formula, symmetry, system, method, remark, result
"SrNb2O6(011)/rhombohedral LaAlO3(11-20), lattice match 2", -, -, ML-r²SCAN+rVV10 with HSE06 band edges, -, valence band offset ΔE_v (positive if lower in LaAlO3) -0.36 eV
Hf6CaN, P-1, "neutral vacant nitrogen site, N-rich", ML-r²SCAN, -, energy of formation 4.08 eV
Pu2K2F7, Cmmm, -, ML-r²SCAN, -, Drude plasma frequency 0.52 eV
In0.25Al0.125Ga0.625As/GaAs0.625Sb0.375 on GaSb(110), -, -, ML-HSE06 + SOC, this method failed a lab check, valence band offset ΔE_v (positive if lower in GaAs0.625Sb0.375) -0.27 eV
amorphous Ta2O5-doped ZnO (9.9 mol% Ta2O5), -, -, ML-r²SCAN+rVV10, a learned potential made the glass, Young's modulus E 91 GPa
a-Si62W18H14O6 (mass density 2.135 g cm⁻³), -, -, ML-r²SCAN, a learned potential made the glass, zero-frequency dielectric constant 14.8
Zr2SiSnAsS, P-4m2, -, ML-LDA, -, incompressibility 129 GPa
Mg2ZnGa, P4/mmm, (001) surface, ML-r²SCAN, -, E_surf 0.86 J m⁻²